Approximate values from a learned model for known or invented materials:

At the ML-HSE06 level, SrCoSbTeS3 [Cm] shows a predicted energy band gap of 1.19 eV.
According to ML-HSE06, Au2 Ra2 Se2 Si1 Te3 [C2, monoclinic] has a predicted energy band gap of 1.53 eV.
According to ML-HSE06, S2O3F2 [P-1] has a predicted energy band gap of 5.46 eV.
At the ML-HSE06 level, C$_{17}$H$_{10}$BrNO$_4$ [P2$_1$, monoclinic] shows a predicted energy band gap of 3.17 eV.
At the ML-GW (G0W0@r2SCAN) level, Li2Ge2S5 [Cmcm] shows a predicted energy band gap of 4.31 eV.
At the ML-HSE06 level, F6 Na1 Sr1 Tl1 [Fm$\bar{3}$m, cubic] shows a predicted energy band gap of 5.73 eV.
At the ML-HSE06 level, Al1 Ta4 Te4 [Pbam, orthorhombic] shows a predicted energy band gap of 0.00 eV.
According to ML-HSE06, Cs8As2Se [Immm] has a predicted energy band gap of 0.96 eV.
According to ML-HSE06, Ca8 Mn8 O32 Pd1 Se7 [Cm, monoclinic] has a predicted energy band gap of 2.62 eV.
According to ML-HSE06, Al3 La1 P1 Sb3 [P4/mmm, tetragonal] has a predicted energy band gap of 0.05 eV.
According to ML-HSE06, TaYO4 [Cmc21] has a predicted energy band gap of 5.13 eV.
According to ML-HSE06, CuVO2 [C2/m] has a predicted energy band gap of 1.87 eV.
According to ML-HSE06, Na2 Sc1 Tb1 Te4 [P2$_1$, monoclinic] (remark: 4f levels left out) has a predicted energy band gap of 1.58 eV.
At the ML-HSE06 level, Al2 K3 La3 O18 Sb3 Sc1 [Pm, monoclinic] shows a predicted energy band gap of 4.30 eV.
At the ML-HSE06 level, Co2 Hf1 La1 O8 Pr1 Sr1 [Pma2, orthorhombic] (remark: 4f levels left out) shows a predicted energy band gap of 3.42 eV.
According to ML-HSE06, C$_{14}$H$_{14}$N$_2$O [P$\bar{1}$, triclinic] has a predicted energy band gap of 3.68 eV.
According to ML-HSE06, La3InO6 [Ia-3] has a predicted energy band gap of 2.87 eV.
According to ML-HSE06, As2 Cu1 Sb1 [I$\bar{4}$2d, tetragonal] has a predicted energy band gap of 0.00 eV.
According to ML-HSE06, Al12 Cs3 N10 O4 [P$\bar{4}$2m, tetragonal] has a predicted energy band gap of 0.00 eV.
According to ML-HSE06, Ba1 F8 Pb3 [Pm$\bar{3}$m, cubic] has a predicted energy band gap of 5.73 eV.
At the ML-HSE06 level, As2 Ba1 Ga1 Li1 Lu2 O5 Sr2 [Cmme, orthorhombic] shows a predicted energy band gap of 1.76 eV.
According to an ML model of an optimally tuned hybrid with spin-orbit coupling, Ca1 O6 Pb1 Ti2 [Amm2, orthorhombic] has a predicted energy band gap of 3.74 eV.
At the ML-HSE06 level, Ga1 Li1 O6 Se2 [I$\bar{4}$2d, tetragonal] shows a predicted energy band gap of 6.01 eV.
At the ML-HSE06 level, Ag1 Mo2 O4 [Pnma, orthorhombic] shows a predicted energy band gap of 0.13 eV.
According to ML-HSE06, C$_{12}$H$_{20}$Cl$_2$ORuS [P$\bar{1}$, triclinic] has a predicted energy band gap of 3.87 eV.
According to ML-HSE06, K2 O1 Pt1 Se1 [Imm2, orthorhombic] has a predicted energy band gap of 2.50 eV.
According to ML-HSE06, Ga2 La1 N3 [Pbam, orthorhombic] has a predicted energy band gap of 2.31 eV.
According to ML-HSE06, Cs3Ga3S10 [P-1] has a predicted energy band gap of 3.44 eV.
At the ML-HSE06 level, Ba1 Sb4 Sc2 Sr2 [C2/m, monoclinic] shows a predicted energy band gap of 0.63 eV.
According to ML-HSE06, PaTi4Br12Cl3 [C2/m] has a predicted energy band gap of 1.33 eV.
According to ML-DD-RSH-CAM with spin-orbit coupling, Cu1 S4 Sb4 Se6 Tl5 [P2$_1$2$_1$2$_1$, orthorhombic] has a predicted energy band gap of 1.46 eV.
According to ML-HSE06, S1 Se9 [P3$_1$21, trigonal] has a predicted energy band gap of 1.84 eV.